Machine-learning estimates for real and hypothetical materials (not calculations).

1. CaScTi7Mn7Sb8 [R-3m]: ML-r2SCAN Debye temperature θD 319 K
2. Sr8Fe5Pt3O24 [C2/m]: ML-r2SCAN+U Debye temperature θD 486 K
3. La3Y42Zr3Ni5Mo [Amm2]: ML-r2SCAN Debye temperature θD 236 K
4. InTiPS4 [Cm]: ML-r2SCAN Debye temperature θD 246 K
5. MnSn2(BO3)2 [C2/m]: ML-r2SCAN+U Debye temperature θD 286 K
6. Co3Cu4Te16Ru [P4/nmm]: ML-r2SCAN Debye temperature θD 236 K
7. SiP6Pd5S5 [P1]: ML-r2SCAN+rVV10 Debye temperature θD 365 K
8. MoPd4Au [Pmmm]: ML-r2SCAN Debye temperature θD 320 K
9. Cr4Cu6Ni5Pt15 [R-3m]: ML-r2SCAN Debye temperature θD 335 K
10. SrLaSi4 [I-4m2]: ML-r2SCAN Debye temperature θD 394 K
11. BaLuCuSe2S [Cmcm]: ML-r2SCAN Debye temperature θD 269 K
12. CaLaPd2Co6B2 [P4/mmm]: ML-r2SCAN Debye temperature θD 356 K
13. CaRh2Zn5 [Immm]: ML-r2SCAN Debye temperature θD 245 K
14. Al4Zn2InBi4 [P21]: ML-r2SCAN Debye temperature θD 170 K
15. Co2CuIr2N5 [P63/mmc]: ML-r2SCAN Debye temperature θD 453 K
16. La2Re3Si [R-3m]: ML-r2SCAN Debye temperature θD 225 K
17. LaCu4Si3 [P4/mmm]: ML-r2SCAN Debye temperature θD 411 K
18. Ba3LaInP4 [R3]: ML-r2SCAN Debye temperature θD 225 K
19. Rb2AsCl3F2 [P-1]: ML-r2SCAN+rVV10 Debye temperature θD 177 K
20. La8Zr2Ag2Pt3 [C2/m]: ML-r2SCAN Debye temperature θD 160 K
21. Mg4ZnCo3 [P4/mmm]: ML-r2SCAN Debye temperature θD 438 K
22. InSnSbGe [P2/m]: ML-r2SCAN+rVV10 Debye temperature θD 219 K
23. HfRhIrBa [I-4m2]: ML-r2SCAN Debye temperature θD 197 K
24. Ca8Mg [I4/mmm]: ML-r2SCAN Debye temperature θD 230 K